Estimated by a model fitted to DFT

* NaInS$_2$ (10-14) (R-3m) with a NbB$_2$ (0001) (P6/mmm) overlayer: ML-predicted r2SCAN+rVV10 (remark: this method failed a lab check: work of separation) work per unit area to separate the interface into two free surfaces 2.46 J/m²
* Nd$_2$O$_2$S (0001) (P-3m1) with an YAg (111) (Pm-3m) overlayer: ML-predicted r2SCAN+rVV10 (remark: this method failed a lab check: work of separation) work per unit area to separate the interface into two free surfaces 1.4 J/m²
* Sr$_3$As$_4$ (010) (Fdd2) with a Be (0001) (P6$_3$/mmc) overlayer: ML-predicted r2SCAN+rVV10 (remark: this method failed a lab check: work of separation) work per unit area to separate the interface into two free surfaces 1.15 J/m²
* P42/mnm RuO2(110) on P4/mmm TaRu(110): ML-predicted r2SCAN+rVV10 work per unit area to separate the interface into two free surfaces 4.43 J/m²
* Ir (110) (Fm-3m) with a Fe$_3$Al$_2$Si$_4$ (021) (Cmcm) overlayer: ML-predicted r2SCAN+rVV10 work per unit area to separate the interface into two free surfaces 5.06 J/m²
* SnO$_2$ (101) (P4$_2$/mnm) with an Ag (100) (Fm-3m) overlayer: ML-predicted r2SCAN+rVV10 (remark: this method failed a lab check: work of separation) work per unit area to separate the interface into two free surfaces 1.31 J/m²
* rhombohedral RbLaS₂(0001) covered by bcc K(100): ML-predicted r2SCAN+rVV10 (remark: this method failed a lab check: work of separation) work per unit area to separate the interface into two free surfaces 0.47 J/m²
* MoO$_2$ (100) (P2$_1$/c) with a TaGe$_2$ (10-11) (P6$_2$22) overlayer: ML-predicted r2SCAN+rVV10 work per unit area to separate the interface into two free surfaces 1.6 J/m²